# Learned estimates of DFT results for possibly hypothetical materials (not simulated directly)

film of CrIr on a-Al2O3, with 4.5 O/nm² at the interface / ML-r²SCAN (remark: a learned potential made the glass; this method failed a lab check) / EWF: 5.20 eV